Values estimated by a neural network for real and hypothetical materials (not simulated directly)

* Sc4Bi3Te [Pm-3m]: ML-DFT (r2SCAN) ħω_p 3.31 eV
* ZrAg4Bi [C2/c]: ML-DFT (r2SCAN) ħω_p 3.20 eV
* InPd$_{6}$V$_{5}$ [Immm]: ML-DFT (r2SCAN) ħω_p 2.22 eV
* La15Be6Al9Pd10 [Cmcm]: ML-DFT (r2SCAN) ħω_p 1.73 eV
* Y$_{3}$Mg$_{3}$Cu$_{2}$Zn [R$\bar{3}$m]: ML-DFT (r2SCAN) ħω_p 3.76 eV
* AgBi$_{5}$Te$_{2}$ [Pmma]: ML-r2SCAN+rVV10 ħω_p 2.71 eV
* KTaTiS$_{2}$O$_{2}$ [Cmcm]: ML-r2SCAN+rVV10 ħω_p 1.60 eV
* Y3Cr3FeCo3Se10 [P3m1]: ML-DFT (r2SCAN) ħω_p 0.86 eV
* Hf$_{9}$Mg$_{3}$Ta$_{2}$Mn$_{24}$W$_{4}$ [C2/m]: ML-DFT (r2SCAN) ħω_p 1.29 eV
* YSc$_{2}$Si$_{3}$Ru$_{6}$C$_{3}$ [P4mm]: ML-DFT (r2SCAN) ħω_p 2.99 eV
* Co3Sn3O8 [R-3m]: ML-r2SCAN+U ħω_p 1.85 eV
* Sc$_{3}$Pd$_{2}$PtIn$_{3}$ [P$\bar{6}$2m]: ML-DFT (r2SCAN) ħω_p 3.47 eV
* Sc$_{2}$SiPdGa [Imm2]: ML-DFT (r2SCAN) ħω_p 3.45 eV
* Yb$_{4}$P$_{3}$S [Cmmm]: ML-r2SCAN+rVV10 ħω_p 1.79 eV
* La$_{12}$Ni$_{5}$Al [Immm]: ML-DFT (r2SCAN) ħω_p 1.95 eV
* Zr3PdIr2Ga3 [P-62m]: ML-DFT (r2SCAN) ħω_p 3.26 eV
* HfTi2CuAu2Ga3 [Amm2]: ML-DFT (r2SCAN) ħω_p 1.87 eV
* Al$_{2}$Zn$_{3}$Ga$_{3}$Pt$_{12}$ [P1]: ML-DFT (r2SCAN) ħω_p 3.55 eV
* SrZn$_{2}$TcIr$_{7}$Pt$_{2}$ [Cm]: ML-DFT (r2SCAN) ħω_p 3.24 eV
* Ba$_{2}$YScSe$_{4}$ [P2/m]: ML-r2SCAN+rVV10 ħω_p 3.77 eV
* YAuP [Pnma]: ML-DFT (r2SCAN) ħω_p 2.96 eV
* ThPt$_{12}$ [I4/mmm]: ML-DFT (r2SCAN) ħω_p 4.09 eV
* InZnCu$_{2}$Si$_{2}$ [P$\bar{3}$m1]: ML-DFT (r2SCAN) ħω_p 7.22 eV
* BaAlGa [P$\bar{3}$m1]: ML-DFT (r2SCAN) ħω_p 2.62 eV
* Co$_{5}$PtTe$_{12}$ [C2/m]: ML-r2SCAN+rVV10 ħω_p 3.23 eV
* Y$_{5}$Zr$_{4}$Co$_{4}$ [I4/m]: ML-DFT (r2SCAN) ħω_p 1.84 eV
* Sr$_{6}$As$_{5}$ [C2/m]: ML-r2SCAN+rVV10 ħω_p 1.19 eV
* TbPd2Si2 [I4/mmm, no. 139]: ML-DFT (r2SCAN) ħω_p 5.51 eV
* ordered Hf$_{2.5}$Zr$_{2.5}$ZnGa [Cm]: ML-DFT (r2SCAN) ħω_p 2.53 eV
* Zr$_{5}$N$_{4}$ [I4/m]: ML-DFT (r2SCAN) ħω_p 3.90 eV
* Ti$_{3}$Ni$_{2}$Zn [P4/mmm]: ML-DFT (r2SCAN) ħω_p 3.67 eV
* Bi$_{12}$RuPtRh$_{4}$ [P2/m]: ML-r2SCAN+rVV10 ħω_p 3.30 eV